Machine-learning estimates, not calculations

Within estimated HSE06, the Ag-on-B substitution in the first coordination shell of Mg on the B sublattice in h-BN (space group P63/mmc) is found to have a complex binding energy with E_F at mid-gap of 0.7 eV.
The F_O-O_Zr pair in monoclinic ZrO2 was studied in ML-estimated HSE06 (remark: shallow levels aren't counted), where its transition level above valence band (-2/-3) equals 4 eV.
Within ML-estimated r2SCAN, the +1 state of Au interstitial in GaSb (zinc-blende) is found to have a migration barrier of 0.34 eV.
Ni substituting for Hf as a nearest neighbour of the Ni interstitial in monoclinic HfO2 was studied in ML-HSE06, where its binding energy with the Fermi level at mid-gap equals 1.43 eV.
Interstitial C next to interstitial Ni in diamond cubic Si (space group Fd-3m) was studied in surrogate HSE06, where its fixed-charge binding energy (q = 0) equals 0.88 eV.
Within ML-HSE06, the Ba_In-Fe_i pair in cubic In2O3 is found to have a fixed-charge binding energy for Ba_In(-1) + Fe_i(+2) → Ba_In–Fe_i(+1) of 1.08 eV.
Within ML-predicted HSE06, the Br_N-Fe_Ga pair in wurtzite GaN (space group P63mc) (remark: shallow levels aren't counted) is found to have a +2/+1 level, VBM-referenced of 1.28 eV.
Be on C's site next to N on C's site in 4H-SiC was studied in ML-HSE06, where its binding energy with pair and constituents neutral equals 3.1 eV.
Au on Ge's site next to Sn on Ge's site in α-Ge was studied in surrogate HSE06, where its neutral binding energy equals 0.18 eV.
Within ML-estimated HSE06, Hf substituting for La directly beside the Ta_La substitutional defect in rhombohedral LaAlO3 is found to have a pair binding energy at total charge 0 of 0.34 eV.
The Nb_Ti-Sc_Ti complex in rutile TiO2 was studied in ML-predicted HSE06, where its binding energy associated with Nb_Ti(+1) + Sc_Ti(-1) → Nb_Ti–Sc_Ti(0) equals 0.02 eV.
The P_Se-Ti_W pair in 2H-WSe2 was studied in ML-predicted HSE06, where its fixed-charge binding energy for P_Se(-1) + Ti_W(0) → P_Se–Ti_W(-1) equals 0.06 eV.
The Mo_Sn-Mn_i complex in rutile SnO2 (space group P42/mnm) was studied in estimated HSE06, where its binding energy of the complex formed via Mo_Sn(+1) + Mn_i(+1) → Mo_Sn–Mn_i(+2) equals 0.22 eV.
The -1 state of interstitial Br in rutile GeO2 was studied in ML-estimated r2SCAN, where its kinetic barrier to long-range diffusion equals 0.4 eV.
A complex of a P_O substitution and a H_i interstitial in α-quartz SiO2 was studied in ML-estimated HSE06, where its binding energy (positive if they attract) (P_O(+2) + H_i(+1) → P_O–H_i(+3)) equals -0.81 eV.
The nearest-neighbour configuration of the Cu_i defect and the Si vacancy in SiGe, ordered as zinc blende (the real alloy is random) was studied in ML-predicted HSE06, where its binding energy (positive if they attract) (between neutral defects) equals 2.03 eV.
Within ML-predicted r2SCAN, tungsten migration by the vacancy mechanism in TiC (space group Fm-3m) (rock-salt, on Ti's site, paired with a vacancy of Ti) is found to have an energy barrier for diffusion (excluding formation) of 5.57 eV.
Within surrogate HSE06, the nearest-neighbour configuration of the V_Hf defect and substitutional W on the Hf site in HfZrO4 (space group Pc) (an ordered alloy) is found to have a binding energy of the complex formed via W_Hf(0) + v_Hf(-4) → W_Hf–v_Hf(-4) of 0.17 eV.
Within estimated HSE06, Ge occupying one Hf site immediately neighbouring Re at a site normally held by Hf in hafnon (HfSiO4) is found to have a binding energy (attraction positive) for Ge_Hf(-2) + Re_Hf(-3) → Ge_Hf–Re_Hf(-5) of -1.16 eV.
The P-on-La substitution with the Ga_La substitutional defect as its nearest neighbour in hexagonal La2O3 was studied in estimated HSE06 (remark: shallow levels aren't counted), where its -4/-5 level, VBM-referenced equals 5.12 eV.
A single Mg atom replacing Al and the Sn_Al substitutional defect side by side in wurtzite AlN was studied in ML-HSE06, where its binding energy of the -2 complex equals -0.32 eV.
Se on P's site next to interstitial Be in ZB InP was studied in ML-estimated HSE06, where its energy lowering upon pairing, Se_P(+1) + Be_i(+2) → Se_P–Be_i(+3) equals -0.86 eV.
The B_Si-Nb_Si pair in β-Si3N4 was studied in ML-HSE06, where its binding energy associated with B_Si(-1) + Nb_Si(-1) → B_Si–Nb_Si(-2) equals -0.15 eV.
Mn_int^0 in YOF (space group R-3m) (rhombohedral) was studied in surrogate r2SCAN, where its long-range migration barrier equals 2.03 eV.